Estimated by a model fitted to DFT

compound	theory	remark	result
BiOBr (001) with a Pt (110) overlayer	ML-predicted r2SCAN+rVV10	this method failed a lab check: work of separation	interface separation energy 0.75 J m-2
Hf3Si2 (100) with a Cr3C2 (001) overlayer	ML-predicted r2SCAN+rVV10	-	interface separation energy 4.08 J m-2
ZrS (001) with a HfSi (001) overlayer	ML-predicted r2SCAN+rVV10	-	interface separation energy 1.45 J m-2
BaMoO3 (100) with a Mg (0001) overlayer	ML-predicted r2SCAN+rVV10	-	interface separation energy 1.61 J m-2
Fm-3m Pt(100) on P63mc Ru7B3(10-10)	ML-predicted r2SCAN+rVV10	-	interface separation energy 4.42 J m-2
TiN(001) on TiSi(001) (FeB structure)	ML-predicted r2SCAN+rVV10	this method has passed no lab check, and failed one on pairs that react	work of interfacial separation per unit area 2.14 J m-2
RbSmSe2 (10-11) with an YCu5 (10-10) overlayer	ML-predicted r2SCAN+rVV10	this method failed a lab check: work of separation	interface separation energy 1.05 J m-2
YCo5 (10-10) with a Pb (111) overlayer	ML-predicted r2SCAN+rVV10	-	interface separation energy 2.6 J m-2
Fm-3m Co2MnAl(111) on P4/mbm YB4(100)	ML-predicted r2SCAN+rVV10	-	interface separation energy 3.87 J m-2
TaNi2 (001) with a Hf3Te2 (001) overlayer	ML-predicted r2SCAN+rVV10	-	interface separation energy 1.38 J m-2
Cmcm Fe3Al2Si4(010) on Cmc21 Sr2Nb2O7(010)	ML-predicted r2SCAN+rVV10	this method failed a lab check: work of separation	interface separation energy 1.3 J m-2
Ni(001) on Al-ended Ti2AlC(0001) (211 MAX structure)	ML-predicted r2SCAN+rVV10	this method has passed no lab check, and failed one on pairs that react	work of interfacial separation per unit area 4.68 J m-2
AlTi4N3 (0001) with a Rh2P (111) overlayer	ML-predicted r2SCAN+rVV10	-	interface separation energy 4.53 J m-2
Bi4Se3 (0001) with a V6C5 (0001) overlayer	ML-predicted r2SCAN+rVV10	-	interface separation energy 1.61 J m-2
Pm-3m Ti3AlC(111) on P-6m2 TaN(10-11)	ML-predicted r2SCAN+rVV10	-	interface separation energy 4.26 J m-2
Ba3SnO (111) with a Cd (0001) overlayer	ML-predicted r2SCAN+rVV10	-	interface separation energy 1.33 J m-2
NaI (100) with a TaN (10-10) [P-62m] overlayer	ML-predicted r2SCAN+rVV10	this method failed a lab check: work of separation	interface separation energy 0.81 J m-2
P21/c MoO2(100) on I4/mcm Nb5Ge3(101)	ML-predicted r2SCAN+rVV10	-	interface separation energy 2.78 J m-2
PtAl (110) with a LuPd (100) overlayer	ML-predicted r2SCAN+rVV10	-	interface separation energy 4.04 J m-2
BaZrO3 (100) with a Sr (10-11) overlayer	ML-predicted r2SCAN+rVV10	this method failed a lab check: work of separation	interface separation energy 1.49 J m-2
Ca (001)/Ta-ended CuAl2-type Ta2B (001) interface	ML-predicted r2SCAN+rVV10	this method has passed no lab check, and failed one on pairs that react	work of interfacial separation per unit area 2.05 J m-2
Pm-3m YbIn(110) on Fm-3m ZrC(100)	ML-predicted r2SCAN+rVV10	-	interface separation energy 1.94 J m-2
TiO2 (101) [I41/amd] with a SrZnO2 (100) overlayer	ML-predicted r2SCAN+rVV10	-	interface separation energy 0.76 J m-2
Im-3m Nb(110) on I-42d ZnSnSb2(101)	ML-predicted r2SCAN+rVV10	this method failed a lab check: work of separation	interface separation energy 2.34 J m-2